Output of a DFT surrogate for real and hypothetical materials

We ran ML-r²SCAN+rVV10 with HSE06 band edges on the PbF2 (111)–Cd (0001) interface and found that its electron barrier is 1.87 eV.

We ran ML-r²SCAN+rVV10 with HSE06 band edges on Cr(110) on BiOCl(001) (matlockite structure) and found that its electron barrier is -0.05 eV.

We ran ML-r²SCAN+rVV10 with HSE06 band edges on the ZnO (10−10)–NiAl (110) interface and found that its electron barrier is -0.05 eV.

When the SrO-terminated SrTiO3 (001)–Au (001) interface is calculated with ML-r²SCAN+rVV10 with HSE06 band edges, the electron barrier is 1.93 eV.